Estimates, from a fitted model

# ML-estimated bandgap [eV]; ML-estimated Young's modulus [GPa]; ML-estimated temperature of fusion [kelvins]; ML-estimated highest phonon frequency [cm^-1]; ML-estimated θ_D [K]
F3In0.2Y0.8: 8.4, 106, 1300, 542, 390
La1.6Bi0.4Se3: 1.0, 79, 1700, 196, 230
Sb2O1.99S1.01: 2.4, 49.1, 880, 579, 250
Rb0.25Cs0.75F: 9.6, 28.9, 950, 171, 180
Cr2Ru2BaO11: 0.62, 68, 1200, 935, 320
C2221 VPS4: 1.4, 39.0, 1000, 617, 250
R3c LiNb0.6Ta0.4O3: 4.0, 179, 1600, 891, 510
Sr3In2As2Fe2O5: 0.72, 116, 1600, 527, 300
SiAs0.2P0.8Se: 1.7, 36.5, 920, 583, 220
Ba2InSbS0.15Se4.85: 2.0, 50, 1200, 253, 190
Au0.9Ge0.1F3.1: 2.7, 27.6, 490, 653, 170
Ge0.05Pb0.95Se0.84S0.16: 0.26, 66, 1200, 71.6, 170
Zn3Tl4S5: 2.0, 38.9, 1000, 320, 170
SnK2O2: 2.9, 37.7, 950, 574, 250
I-42d CdSn0.9Si0.1As2: 0.34, 65, 950, 331, 230
LiBi2.04La0.96Cl2O4: 3.4, 65, 1200, 622, 240
Eu5Sb5Zn2F: 0.41, 60, 1400, 213, 200
Ba4AlAgSe6: 2.7, 55, 1500, 319, 200
As1.96Ni0.04S3: 2.3, 28.5, 610, 396, 200
BiAlS3: 1.6, 49.2, 1100, 459, 230
Cmcm Na0.04H1.96CrO4: 2.4, 31.7, 540, 2341, 320
Mg0.15Zn2.85N2: 1.6, 158, 1500, 622, 430
P-1 CuTbGe2S6: 2.1, 64, 1200, 421, 280
Y0.4Al0.6N: 4.0, 219, 2200, 787, 600
KGaSn2Se6: 2.0, 31.3, 920, 280, 170
Ga0.2Sb1.8Se0.3: 0.47, 53, 740, 189, 200
InAs0.984N0.016: 0.35, 71, 1100, 273, 240
K2P3S6: 2.7, 18.4, 630, 559, 200
Na0.99Fe0.29Ni0.71O2: 1.0, 151, 1400, 582, 480
Pnma Bi2TeSI2: 1.0, 27.9, 790, 250, 130
In2Na2Se5.8SiTe0.2: 2.6, 27.7, 970, 445, 180
Bi0.46Sb1.54Se2.84S0.16: 1.0, 38.1, 870, 244, 170